Estimates for ideal, clean interfaces

compound & method & remark & work of separation W_sep [J/m2] \\
\hline
CoSn(0001)/VIr3(111) interface & estimated r2SCAN+rVV10 & - & 5.25 \\
TiAl(101)/B(01-12) interface & estimated r2SCAN+rVV10 & this method failed a lab check: work of separation & 3.94 \\
Cu(100)/BeTe(100) interface & estimated r2SCAN+rVV10 & this method failed a lab check: work of separation & 1.68 \\
NbGa3(001)/MoB2(10-14) interface & estimated r2SCAN+rVV10 & - & 3.15 \\
Mg3P2(110)/CsCl(110) interface & estimated r2SCAN+rVV10 & - & 0.59 \\
Im-3m Na(111) on Cm InGa3N4(010) [wurtzite (11-20)] & estimated r2SCAN+rVV10 & this method failed a lab check: work of separation & 1.28 \\
P4/mmm FePt(001) on Fm-3m ThN(111) & estimated r2SCAN+rVV10 & - & 4.36 \\
ScS(100)/GaP(110) interface & estimated r2SCAN+rVV10 & this method failed a lab check: work of separation & 1.01 \\